* amorphous SiO2/HfO2 with an oxide layer of 75% Yb and 25% Mg: ML-r2SCAN (remark: a learned potential made the glass; this method failed a lab check; the HfO2 is largely crystalline) ΔVth -0.29 V
* amorphous SiO₂/HfO₂ with a mixed-oxide dipole layer (75% Na, 25% Lu): ML-r2SCAN (remark: a learned potential made the glass; this method failed a lab check; the HfO2 is largely crystalline) ΔVth -1.34 V
* amorphous SiO2/HfO2 with an oxide layer of 50% Nb and 50% Zr, at 3.6×10¹⁴ cations/cm²: ML-r2SCAN (remark: a learned potential made the glass; this method failed a lab check; the HfO2 is largely crystalline) ΔVth -0.11 V
* amorphous SiO₂/HfO₂ with a mixed-oxide dipole layer (75% Lu, 25% Ti): ML-r2SCAN (remark: a learned potential made the glass; this method failed a lab check; the HfO2 is largely crystalline) ΔVth -0.15 V
* amorphous SiO2/HfO2 with an oxide layer of 75% Th and 25% P: ML-r2SCAN (remark: a learned potential made the glass; this method failed a lab check; the HfO2 is largely crystalline) ΔVth -0.41 V
* amorphous SiO₂/HfO₂ with a mixed-oxide dipole layer (75% Ge, 25% Mo): ML-r2SCAN (remark: a learned potential made the glass; this method failed a lab check; the HfO2 is largely crystalline) ΔVth -0.15 V
* amorphous SiO₂/HfO₂ with a mixed-oxide dipole layer (75% U, 25% Nd): ML-r2SCAN (remark: a learned potential made the glass; this method failed a lab check; the HfO2 is largely crystalline) ΔVth -0.24 V
* amorphous SiO2/HfO2 with an oxide layer of B, at 10.9×10¹⁴ cations/cm²: ML-r2SCAN (remark: a learned potential made the glass; this method failed a lab check; the HfO2 is largely crystalline) ΔVth -0.14 V
* amorphous SiO₂/HfO₂ with a mixed-oxide dipole layer (75% Ce, 25% Ho): ML-r2SCAN (remark: a learned potential made the glass; this method failed a lab check; the HfO2 is largely crystalline) ΔVth -0.45 V
* amorphous SiO2/HfO2 with an oxide layer of 75% Ac and 25% Te: ML-r2SCAN (remark: a learned potential made the glass; this method failed a lab check; the HfO2 is largely crystalline) ΔVth -0.65 V
* amorphous SiO₂/HfO₂ with a mixed-oxide dipole layer (75% Nd, 25% Sm): ML-r2SCAN (remark: a learned potential made the glass; this method failed a lab check; the HfO2 is largely crystalline) ΔVth -0.56 V
* amorphous SiO₂/HfO₂ with a mixed-oxide dipole layer (75% Be, 25% Gd): ML-r2SCAN (remark: a learned potential made the glass; this method failed a lab check; the HfO2 is largely crystalline) ΔVth -0.09 V
* amorphous SiO₂/HfO₂ interface modified by a layer of bismuth oxide: ML-r2SCAN (remark: a learned potential made the glass; this method failed a lab check; the HfO2 is largely crystalline) ΔVth -0.72 V
* amorphous SiO2/HfO2 with an oxide layer of 75% Ta and 25% Nb: ML-r2SCAN (remark: a learned potential made the glass; this method failed a lab check; the HfO2 is largely crystalline) ΔVth -0.21 V
* amorphous SiO2/HfO2 with an oxide layer of 75% Mo and 25% Po: ML-r2SCAN (remark: a learned potential made the glass; this method failed a lab check; the HfO2 is largely crystalline) ΔVth -0.63 V
* amorphous SiO2/HfO2 with an oxide layer of 75% Ce and 25% Eu: ML-r2SCAN (remark: a learned potential made the glass; this method failed a lab check; the HfO2 is largely crystalline) ΔVth -0.47 V
* amorphous SiO₂/HfO₂ with a dipole layer of Th oxide (3.6×10¹⁴ cations/cm²): ML-r2SCAN (remark: a learned potential made the glass; this method failed a lab check; the HfO2 is largely crystalline) ΔVth -0.41 V
* amorphous SiO2/HfO2 with an oxide layer of 75% Ta and 25% Ag: ML-r2SCAN (remark: a learned potential made the glass; this method failed a lab check; the HfO2 is largely crystalline) ΔVth -0.50 V
* amorphous SiO2/HfO2 with an oxide layer of 75% Rb and 25% In: ML-r2SCAN (remark: a learned potential made the glass; this method failed a lab check; the HfO2 is largely crystalline) ΔVth -1.71 V
* amorphous SiO2/HfO2 with an oxide layer of 50% Nd and 50% Gd: ML-r2SCAN (remark: a learned potential made the glass; this method failed a lab check; the HfO2 is largely crystalline) ΔVth -0.52 V
* amorphous SiO₂/HfO₂ with a mixed-oxide dipole layer (50% P, 50% V): ML-r2SCAN (remark: a learned potential made the glass; this method failed a lab check; the HfO2 is largely crystalline) ΔVth -0.39 V
* amorphous SiO2/HfO2 with an oxide layer of 75% Dy and 25% Eu: ML-r2SCAN (remark: a learned potential made the glass; this method failed a lab check; the HfO2 is largely crystalline) ΔVth -0.41 V
* amorphous SiO2/HfO2 with an oxide layer of 50% Ba and 50% Ca: ML-r2SCAN (remark: a learned potential made the glass; this method failed a lab check; the HfO2 is largely crystalline) ΔVth -1.18 V
* amorphous SiO₂/HfO₂ with a mixed-oxide dipole layer (50% Ba, 50% Ra): ML-r2SCAN (remark: a learned potential made the glass; this method failed a lab check; the HfO2 is largely crystalline) ΔVth -1.27 V